# Surrogate-model predictions for real and hypothetical materials (not simulated directly)

When the (100) surface of Ba2AlCu5ReAgO10 in P-1 is calculated with ML-r2SCAN+rVV10, the surface energy γ is 0.76 J/m2.
We ran ML-r2SCAN on a (10-13)-oriented Zr4Sc8Be3In14Cu7 surface in P-3m1 and found that its surface energy γ is 1.35 J/m2.
We ran ML-r2SCAN on a (11-20)-oriented Cr4RuC4 surface in R3m and found that its surface energy γ is 2.71 J/m2.
When the (310) surface of TaNb7 in I4/mmm is calculated with ML-r2SCAN, the surface energy γ is 2.44 J/m2.